Machine-learning estimates for possibly hypothetical materials (not first-principles results):

With ML-r2SCAN meta-GGA, we obtain for Co9Se6S2 [Fm-3m] a bulk resistivity at room temperature of 47 micro-ohm cm.
With ML-PBEsol + spin-orbit coupling, we obtain for Ca3Ho5InNi8Sn4 [Pm] a bulk resistivity at room temperature of 67 micro-ohm cm.
Calculations on La2AsSe [R-3m] with ML-r2SCAN meta-GGA yield a bulk resistivity at room temperature of 21 micro-ohm cm.
Calculations on In5C3 [C2] with ML-r2SCAN meta-GGA yield a bulk resistivity at room temperature of 26 micro-ohm cm.
With ML-r2SCAN meta-GGA, we obtain for Y3GaC3 [Pmma] a bulk resistivity at room temperature of 38 micro-ohm cm.
With ML-r2SCAN meta-GGA, we obtain for ScMg5Pd2 [Immm] a bulk resistivity at room temperature of 13 micro-ohm cm.
Calculations on MgPd3Ga3 [R3m] with ML-r2SCAN meta-GGA yield a bulk resistivity at room temperature of 16 micro-ohm cm.
With ML-DFT (PBEsol), we obtain for BaSc3AgIrC3 [P-42m] a bulk resistivity at room temperature of 29 micro-ohm cm.
Calculations on TiV2PdN [P4/mmm] with ML-r2SCAN meta-GGA yield a bulk resistivity at room temperature of 52 micro-ohm cm.
Calculations on Al7Ag [Fm-3m] with ML-PBEsol + spin-orbit coupling yield a bulk resistivity at room temperature of 4.6 micro-ohm cm.
Calculations on RuBa3Be16Al4 [P3m1] with ML-DFT (PBEsol) yield a bulk resistivity at room temperature of 44 micro-ohm cm.
Calculations on Y2AgAl [Pmma] with ML-DFT (PBEsol) yield a bulk resistivity at room temperature of 50 micro-ohm cm.
Calculations on Ca2MgCu2 [Immm] with ML-r2SCAN meta-GGA yield a bulk resistivity at room temperature of 11 micro-ohm cm.
Calculations on Ag3ZnAu [P21/m] with ML-r2SCAN meta-GGA yield a bulk resistivity at room temperature of 5 micro-ohm cm.
Calculations on ThIn2NiIr [Immm] with ML-r2SCAN meta-GGA yield a bulk resistivity at room temperature of 33 micro-ohm cm.
Calculations on Ba8Mg2Si3Ag3Pd5 [P2] with ML-r2SCAN meta-GGA yield a bulk resistivity at room temperature of 109 micro-ohm cm.
Calculations on MnRu5 [P2/m] with ML-DFT (PBEsol) yield a bulk resistivity at room temperature of 21 micro-ohm cm.
Calculations on Ni6Al2B [P4/nmm] with ML-r2SCAN meta-GGA yield a bulk resistivity at room temperature of 26 micro-ohm cm.
Calculations on LaTl [Pm-3m] with ML-DFT (PBEsol) yield a bulk resistivity at room temperature of 57 micro-ohm cm.
Calculations on Y2GeS [Cmcm] with ML-r2SCAN meta-GGA yield a bulk resistivity at room temperature of 45 micro-ohm cm.
With ML-r2SCAN meta-GGA, we obtain for Ag5CsSe [P4/nmm] a bulk resistivity at room temperature of 20 micro-ohm cm.
With ML-r2SCAN meta-GGA, we obtain for SrAu3Sb [Cmcm] a bulk resistivity at room temperature of 54 micro-ohm cm.
Calculations on LuHfN2 [Fd-3m] with ML-r2SCAN meta-GGA yield a bulk resistivity at room temperature of 13 micro-ohm cm.
With ML-r2SCAN meta-GGA, we obtain for Ca3ZnNi2 [Fd-3m] a bulk resistivity at room temperature of 34 micro-ohm cm.
With ML-r2SCAN meta-GGA, we obtain for Ge7Mo15As6Ir [I4/mcm] a bulk resistivity at room temperature of 96 micro-ohm cm.
Calculations on Ge4InSe7 [P-3m1] with ML-PBEsol + spin-orbit coupling yield a bulk resistivity at room temperature of 102 micro-ohm cm.
Calculations on Sc4Fe3SiGe7C [P4/nmm] with ML-r2SCAN meta-GGA yield a bulk resistivity at room temperature of 63 micro-ohm cm.
With ML-r2SCAN meta-GGA, we obtain for LaCuSb [P63/mmc] a bulk resistivity at room temperature of 53 micro-ohm cm.
With ML-PBEsol + spin-orbit coupling, we obtain for SnP [I4mm] a bulk resistivity at room temperature of 8 micro-ohm cm.
With ML-r2SCAN meta-GGA, we obtain for Ti2MgNb2 [Cm] a bulk resistivity at room temperature of 85 micro-ohm cm.
Calculations on NiTe3 [Cmcm] with ML-PBEsol + spin-orbit coupling yield a bulk resistivity at room temperature of 32 micro-ohm cm.
Calculations on Th (thorium) [R-3m] with ML-r2SCAN meta-GGA yield a bulk resistivity at room temperature of 18 micro-ohm cm.